{"formula": "Ba₃O₆Y₂", "sg": "#139", "case": "at a temperature of 300 K", "xc": "ML-r2SCAN", "median lifetime of heat-carrying phonons [ps]": 1.44}
{"formula": "O₆Th₂Zr", "sg": "#68", "xc": "ML-HSE06", "net magnetization [μ_B/atom]": 0.000}
{"formula": "Ca2P7I", "sg": "P21/m", "case": "at 300 K", "xc": "ML-r2SCAN+rVV10", "lattice thermal diffusivity αL [mm²/s]": 0.66}
{"formula": "BH₃K₂N₂O₇", "sg": "#62", "xc": "ML-r2SCAN+rVV10", "longitudinal sound velocity vL [km/s]": 4.13}
{"formula": "ZrAu2B4", "sg": "R-3m", "xc": "ML-r2SCAN", "theoretical density [g/cm^3]": 11.0}
{"formula": "CsSbSn", "sg": "#186", "xc": "ML-r2SCAN+rVV10 shifted to the HSE06 gap", "long-wavelength birefringence": 0.55}
{"formula": "GdAgSnS3", "sg": "C2/m", "xc": "ML-r2SCAN shifted to the HSE06 gap", "long-wavelength birefringence": 0.153}
{"formula": "S₂SrZn", "sg": "#62", "xc": "ML-DD-r2SCANH with spin-orbit coupling", "smallest vertical gap relative to the band gap Eg, both from DD-r2SCANH [eV]": 0.003}
{"formula": "HfIr₂LaTa", "sg": "#119", "xc": "ML-r2SCAN", "C33 [GPa]": 210}
{"formula": "AlₓGa₁₋ₓSb (x = 0.6875)/In₀.₁₂₅Al₀.₅₆₂₅Ga₀.₃₁₂₅Sb heterostructure, (001) orientation, at the in-plane lattice constant of InP", "xc": "ML-HSE06 + SOC", "estimated bandgap of the second layer [eV]": 0.91}
{"formula": "EuS₈Si₂Tb₂", "sg": "#2", "xc": "ML-r2SCAN", "energy separation to the next conduction band of the same spin [eV]": 0.16}
{"formula": "SeSr₅Te₄", "sg": "#8", "xc": "ML-r2SCAN+rVV10 shifted to the HSE06 gap", "n∞": 2.30}
{"formula": "amorphous Fe-Ge-Co (18 at.% Ge and 4 at.% Co, balance Fe)", "xc": "ML-r2SCAN", "remark": "a learned potential made the glass", "average bond length [Å]": 2.599}
{"formula": "Au₂GaSc", "sg": "#123", "xc": "ML-r2SCAN", "C44 [GPa]": 31.3}
{"formula": "C₇H₁₃ClOOsS", "sg": "#2", "xc": "ML-r2SCAN + SOC", "electronic band gap at the r2SCAN+SOC level [eV]": 2.87}
{"formula": "BaPtRhSn₂", "sg": "#6", "xc": "ML-r2SCAN", "resistivity × MFP, worst axis [×10⁻¹⁶ Ω m²]": 34.4}
{"formula": "FeO₆Si₂", "sg": "#15", "xc": "ML-r2SCAN+rVV10", "vibrational free energy at 298 K [meV/atom]": 73}
{"formula": "Cu₄Zn₃Zr", "sg": "#166", "xc": "ML-r2SCAN", "interband ε2 at 3 eV": 12.1}
{"formula": "HfPd₅Sc₄", "sg": "#12", "xc": "ML-r2SCAN", "atomization energy per atom [eV/atom]": 5.11}
{"formula": "Br₃Cs₂Cu", "sg": "#15", "xc": "ML-r2SCAN+rVV10", "hole effective mass along [001] [mₑ]": 11.5}
{"formula": "AlCl₄Rb", "sg": "#62", "xc": "ML-r2SCAN+U+rVV10 and HSE06", "maximum polar LO phonon wavenumber [1/cm]": 538}
{"formula": "Li₈O₉Ta₂", "sg": "#2", "xc": "ML-r2SCAN shifted to the HSE06 gap", "photon energy hν at the 1 per micron onset of direct absorption [eV]": 5.83}
{"formula": "FeSr₆Zn₂", "sg": "#14", "xc": "ML-r2SCAN", "P(EF) [%]": -4}
{"formula": "HfO₁₂Sn₄Ti", "sg": "#121", "xc": "ML-r2SCAN", "atomic volume [A^3/atom]": 11.8}